Formula & Space group & Case & Functional & Remark & E$_{vac}$ − E$_{VBM}$ [eV] \\
\hline
rhombohedral Sr$_{3}$YB$_{3}$O$_{9}$(11$\bar{2}$0) surface & #148 & from the bulk band edges & ML-HSE06 & - & 5.08 \\
monoclinic AuKGeS$_{3}$(10$\bar{1}$) surface & #14 & from the bulk band edges & ML-HSE06 & - & 5.61 \\
orthorhombic Nb$_{2}$LaCsO$_{7}$(010) surface & #74 & from the bulk band edges & ML-HSE06 & - & 5.10 \\
tetragonal SnMn$_{2}$SiO$_{6}$(110) surface & #122 & from the bulk band edges & ML-r2SCAN+U & - & 6.19 \\
monoclinic Hf$_{3}$Sr$_{2}$O$_{8}$(001) surface & #12 & from the bulk band edges & ML-r2SCAN & - & 5.92 \\
C5H4CuN3O & Pnma & (010) surface, from the bulk band edges & ML-r2SCAN & - & 4.49 \\
Mg2V2O7 & C2/m & (021) surface, from the bulk band edges & ML-HSE06 & - & 9.46 \\
ZnGa2SnP4 & Pmn21 & (100) surface, from the bulk band edges & ML-r2SCAN & - & 5.38 \\
monoclinic C$_{8}$H$_{14}$N$_{2}$O$_{9}$Ba(021) surface & #15 & from the bulk band edges & ML-HSE06 & - & 7.20 \\
rhombohedral CaCO$_{3}$(10$\bar{1}$4) surface & #167 & from the bulk band edges & ML-r2SCAN & - & 6.60 \\
trigonal NaRbCsP(101) surface & #164 & from the bulk band edges & ML-r2SCAN+rVV10 & - & 1.75 \\
orthorhombic CSbS$_{3}$(100) surface & #62 & from the bulk band edges & ML-r2SCAN+rVV10 & - & 5.70 \\
triclinic Mn$_{3}$Sb$_{4}$N$_{4}$H$_{10}$O$_{2}$S$_{8}$(001) surface & #2 & from the bulk band edges & ML-HSE06 & - & 5.64 \\
orthorhombic MgBa$_{2}$S$_{3}$(010) surface & #70 & from the bulk band edges & ML-r2SCAN & - & 4.54 \\
orthorhombic PdBaS$_{2}$(110) surface & #63 & from the bulk band edges & ML-r2SCAN+rVV10 & - & 3.50 \\
orthorhombic InKOS(011) surface & #24 & from the bulk band edges & ML-r2SCAN & - & 4.95 \\
monoclinic FeMg$_{4}$K$_{4}$Te$_{4}$Se$_{3}$(20$\bar{1}$) surface & #15 & from the bulk band edges & ML-r2SCAN+rVV10 & - & 3.62 \\
Mo2SeS3 & P3m1 & (01-12) surface, from the bulk band edges & ML-HSE06 & - & 5.41 \\
monoclinic CrLa$_{2}$O$_{6}$(100) surface & #15 & from the bulk band edges & ML-r2SCAN & - & 6.06 \\
orthorhombic BeLi$_{2}$S$_{2}$(010) surface & #72 & from the bulk band edges & ML-HSE06 & - & 5.99 \\
tetragonal BeCu$_{2}$SiSe$_{4}$(001) surface & #121 & from the bulk band edges & ML-HSE06 & - & 4.85 \\
monoclinic ErP$_{5}$O$_{14}$(110) surface & #15 & from the bulk band edges & ML-HSE06 & 4f levels left out & 9.76 \\
LaTlO3 & Pnma & (001) surface, from the bulk band edges & ML-r2SCAN & - & 5.40 \\
orthorhombic UPt$_{3}$Cs$_{2}$Se$_{6}$(011) surface & #69 & from the bulk band edges & ML-HSE06 & - & 5.17 \\
Na2HgO2 & I4/mmm & (112) surface, from the bulk band edges & ML-HSE06 & - & 5.42 \\
rhombohedral AlGdO$_{3}$(0001) surface & #161 & from the bulk band edges & ML-r2SCAN & - & 6.32 \\
CsReO4 & I41/a & (112) surface, from the bulk band edges & ML-r2SCAN & - & 7.98 \\
Ba2CuReN4 & P-42c & (101) surface, from the bulk band edges & ML-HSE06 & - & 2.96 \\
monoclinic Ga$_{2}$Lu$_{4}$O$_{9}$(010) surface & #14 & from the bulk band edges & ML-HSE06 & - & 7.33 \\
monoclinic Sr$_{2}$TeSe(112) surface & #14 & from the bulk band edges & ML-r2SCAN & - & 4.59 \\
Ga2O3 & P31c & (10-10) surface, from the bulk band edges & ML-HSE06 & - & 8.78 \\
hexagonal PbCuDy$_{3}$S$_{7}$(11$\bar{2}$0) surface & #173 & from the bulk band edges & ML-r2SCAN & 4f levels left out & 4.73 \\